* CuGe(PO4)2 (space group P21/m), (10-1) surface, from the bulk band edges: ML-HSE06 ionisation energy 9.25 eV
* Rb$_{6}$LaYNb$_{4}$O$_{16}$(021) surface (space group C2, #5), from the bulk band edges: ML-HSE06 ionisation energy 5.58 eV
* ScAlAg$_{6}$Ge$_{2}$O$_{10}$(11$\bar{1}$) surface (space group Cm, #8), from the bulk band edges: ML-HSE06 ionisation energy 6.37 eV
* BaCSi$_{3}$O$_{9}$(11$\bar{2}$0) surface (space group P$\bar{6}$c2, #188), from the bulk band edges: ML-r2SCAN ionisation energy 8.12 eV
* titanium vanadium oxide (TiV$_{2}$O$_{6}$) (space group C2/m, #12), (31$\bar{1}$) face, from the bulk band edges: ML-HSE06 ionisation energy 6.94 eV
* rubidium uranate(001) surface (space group I4/mmm, #139), from the bulk band edges: ML-r2SCAN ionisation energy 3.77 eV
* potassium manganese selenide (K$_{6}$MnSe$_{4}$) (space group C2/c, #15), (001) face, from the bulk band edges: ML-r²SCAN+rVV10 ionisation energy 2.77 eV
* Sn$_{2}$TeSe(110) surface (space group Pmc2$_{1}$, #26), from the bulk band edges: ML-r²SCAN+rVV10 ionisation energy 4.64 eV
* calcium bismuth oxide (CaBi$_{2}$O$_{6}$) (space group P6$_{3}$/mcm, #193), (0001) face, from the bulk band edges: ML-r2SCAN ionisation energy 6.25 eV
* indium vanadium oxide (InV$_{3}$O$_{9}$) (space group C2/c, #15), (100) face, from the bulk band edges: ML-HSE06 ionisation energy 9.32 eV
* SbZnPO$_{4}$(010) surface (space group P2$_{1}$/c, #14), from the bulk band edges: ML-r2SCAN ionisation energy 6.79 eV
* Mn3(BO3)2 (space group R-3c), (01-12) surface, from the bulk band edges: ML-r2SCAN ionisation energy 5.22 eV
* MgTiO3 (space group Cmcm), (011) surface, from the bulk band edges: ML-r2SCAN ionisation energy 7.58 eV
* strontium tin selenide (Sr$_{2}$SnSe$_{4}$) (space group P2$_{1}$/m, #11), (011) face, from the bulk band edges: ML-r2SCAN ionisation energy 4.90 eV
* Li2SnO3 (space group C2/c), (110) surface, from the bulk band edges: ML-HSE06 ionisation energy 7.47 eV
* zirconium tantalum nitride (ZrTaN$_{3}$) (space group Pnma, #62), (101) face, from the bulk band edges: ML-HSE06 ionisation energy 6.05 eV